Please note that all values here are machine-learned estimates of the indicated method's results, not actual calculations or measurements. Some random noise has been added.

As for a substitutional As atom sitting between the ScPd3 film and the Si(111) surface (remark: an idealized interface), the segregation energy (energy change on moving the dopant from inside the semiconductor to its most stable interface site) with surrogate r2SCAN comes out at -0.42 eV.
Next is a vacancy left by a missing S atom as a nearest neighbour of an extra Ru atom between lattice sites in bulk 2H-WS2 (remark: all defects neutral), where surrogate HSE06 puts the defect-defect binding energy at about 1.8 eV.
Turning to the S interstitial at an interface site in the La3Sn7/SiGe(001) stack (remark: an idealized interface), the surrogate r2SCAN interface segregation energy amounts to -4.27 eV.
The interstitial detachment energy (cost of moving the added interstitial far from the cluster, all species neutral) for Pd at an interstitial site trapped by the In4V complex in Ge, according to surrogate HSE06, is 1.18 eV.
In surrogate HSE06, the defect-pair binding energy (all species neutral, positive for attraction) associated with Zr at an interstitial site adjacent to a single Cl atom replacing Si in Si (Fd-3m) is about 2.4 eV.
At the surrogate r2SCAN+rVV10 level, the relaxed separation energy per unit area for In(101) in contact with Al-ended V2AlC(0001) (211 MAX structure) across an interface containing 1.29 ML of C (remark: this method has passed no lab check, and failed one on pairs that react) is about 0.98 J/m².
The surrogate r2SCAN+rVV10 number for the relaxed separation work of the In(101)/Ta-ended TaN(0001) (tungsten carbide structure) interface with H at an areal density of 12.0 nm^-2 (remark: this method has passed no lab check, and failed one on pairs that react) is 0.9 J/m2.
This section concerns the Zr_i defect at the interface that Ge(111) forms with VSn2 (relaxed from COD 1528218) (remark: an idealized interface), whose segregation energy (negative when the best interface site is more stable than a site inside the semiconductor) in surrogate r2SCAN is about -1.9 eV.
According to surrogate r2SCAN, the segregation energy (energy change on moving the dopant from inside the semiconductor to its most stable interface site) for one F atom in an interstitial position at the plane of contact between V3Pd and Si(111) (remark: an idealized interface) equals about -2.15 eV.
The relaxed adhesion energy (work per area to split the interface, minimized over which surface keeps the impurity) obtained with surrogate r2SCAN+rVV10 for a layer of TiN(001) on a substrate of molybdenum disilicide-type WSi2(001) with 7.3 atoms/nm² of B sandwiched between them (remark: this method has passed no lab check, and failed one on pairs that react) is 2.3 J/m2.
We consider the H_i defect immediately neighbouring an interstitial Mo atom in germanium, for which the surrogate HSE06 pair binding strength (energy by which the neutral pair lies below its separate neutral constituents) is 1.8 eV.
The surrogate HSE06 association energy (energy released on pairing, with all species neutral) for the first-neighbour pair formed by interstitial F and Cr on the Ge sublattice in SiGe (F-43m) is 1.2 eV.
Our surrogate r2SCAN+rVV10 estimate of the interfacial work of separation (both surfaces relaxed, impurity retained by the one that binds it more strongly) for Bi(0001) on TaN(10-10) (tungsten carbide structure) with 8.9 atoms of O per square nanometre where the two meet (remark: this method has passed no lab check, and failed one on pairs that react) is 0.98 J/m².
